Surrogate-model predictions

compound & functional & remark & interfacial work of separation [J m⁻²] \\
\hline
hexagonal BN(0001) with a LiGa(111) overlayer & estimated r²SCAN+rVV10 & this method failed a lab check: work of separation & 0.3 \\
SrMg$_2$N$_2$(10$\bar{1}$1) with a TaN(11$\bar{2}$0) [P$\bar{6}$2m] overlayer & estimated r²SCAN+rVV10 & this method failed a lab check: work of separation & 1.36 \\
Ba$_2$CaWO$_6$(112) with a LaYO$_3$(001) overlayer & estimated r²SCAN+rVV10 & - & 1.97 \\
Y$_3$TaO$_7$(010) with a LuRh$_2$(100) overlayer & estimated r²SCAN+rVV10 & this method failed a lab check: work of separation & 2.37 \\